Values estimated by a neural network for known or invented materials (not first-principles results):

Formula	Symmetry	Method	Valence spin splitting [meV]
C$_{16}$H$_{12}$FBrO$_2$S	P$\bar{1}$, #2	ML-r2SCAN with spin–orbit coupling	0.00